Estimated by a model fitted to DFT

ML-predicted HSE06 gives the complex formed by an interstitial K atom and Ga replacing Al in wurtzite aluminium nitride (P63mc) a pair binding energy (Fermi energy at the valence band edge, positive = bound) of 0.1 eV.

ML-predicted HSE06 gives a vacancy of N next to interstitial Li in wurtzite GaN (P63mc) a pair binding energy ((Va_N-Li_i)^{×} formed from Va_N′ + Li_i^{•}, positive = bound) of 1.29 eV.

ML-estimated HSE06 predicts that the complex formed by an O self-interstitial and Re replacing Si in tetragonal HfSiO4 (hafnium(IV) silicate) (I41/amd) has a pair binding energy (Fermi energy at the valence band edge, positive = bound) of -1.2 eV.

ML-estimated HSE06 gives the complex formed by an interstitial Cu atom and B replacing Si in low quartz (silicon(IV) oxide) a pair binding energy (Fermi energy at the valence band edge, positive = bound) of 0.88 eV.

ML-predicted HSE06 predicts that the complex formed by an interstitial Fe atom and an interstitial Be atom in 4H-carborundum has a pair binding energy ((Be_i-Fe_i)^{•} formed from Be_i^{×} + Fe_i^{•}, positive = bound) of 0.9 eV.

ML-HSE06 gives B on Zr's site next to La on Hf's site in HfZrO4 (Pc) (an ordered alloy) a pair binding energy (Fermi energy at the conduction band edge, positive = bound) of 0.11 eV.

ML-HSE06 gives Li on B's site next to S on N's site in h-BN (P63/mmc) a pair binding energy ((Li_B-S_N)′ formed from Li_B′′ + S_N^{•}, positive = bound) of 3.27 eV.

ML-HSE06 gives the complex formed by W replacing Al and Sn replacing Al in alpha-aluminum(III) oxide (R-3c) a pair binding energy (Fermi energy at the conduction band edge, positive = bound) of 0.2 eV.

estimated HSE06 predicts that S on N's site next to Sb on Si's site in beta-Si3N4 (P63/m) has a pair binding energy ((S_N-Sb_Si)^{••} formed from S_N^{•} + Sb_Si^{•}, positive = bound) of -0.68 eV.

ML-predicted HSE06 predicts that the complex formed by a vacant Al site and Y replacing La in rhombohedral lanthanum aluminium oxide (R-3c) has a pair binding energy (Fermi energy at the conduction band edge, positive = bound) of 0.1 eV.

surrogate HSE06 predicts that Se on O's site next to interstitial Li in hexagonal La2O3 (P-3m1) has a pair binding energy ((Se_O-Li_i)^{•••} formed from Se_O^{••} + Li_i^{•}, positive = bound) of -0.03 eV.

ML-estimated HSE06 gives In on Hf's site next to La on Hf's site in monoclinic HfO2 (P21/c) a pair binding energy (Fermi energy at mid-gap, positive = bound) of -0.06 eV.